Learned estimates of DFT results for known or invented materials.

[an ML model of a dielectric-dependent hybrid with spin–orbit coupling] BiScO3–Ba0.5Pb0.5HfO3 heterointerface, coherently strained to (001)-oriented KTaO3 (remark: this method failed a lab check): hole barrier from BiScO3 into Ba0.5Pb0.5HfO3 = 0.31 eV
[ML-r²SCAN+rVV10 with HSE06 band edges] monoclinic Al3Ac3Ba4GeS14 (C2/c), substitutional N on the S site, in the growth that favours it most (remark: further charges may be stable): midgap formation energy = 2.23 eV
[ML-r²SCAN] Sr3AgNO6 (R-3c), (10-14) surface: valence band maximum below the vacuum level = 3.54 eV
[ML-r²SCAN] amorphous Cu76Zr16Ni5B3 (remark: a learned potential made the glass; the modulus is about 15% above a fully relaxed glass's): E-modulus = 95 GPa
[ML-HSE06 with spin–orbit coupling] Al0.1875Ga0.8125As0.0625Sb0.9375–In0.625Ga0.375As heterointerface, coherently strained to (001)-oriented GaAs (remark: this method failed a lab check): electron barrier from Al0.1875Ga0.8125As0.0625Sb0.9375 into In0.625Ga0.375As = -0.62 eV
[ML-r²SCAN] hexagonal WTiAs2 (P-6m2): predicted band gap Eg = 0.00 eV
[ML-r²SCAN and r²SCAN+rVV10] rhombohedral Ar3PtPbSe9 (R-3): high-frequency dielectric constant = 10.2
[ML-r²SCAN] monoclinic Ti3Mg2O8 (C2/m), Mg/Ti site exchange, charge: 0: E_f (close antisite pair) = 0.44 eV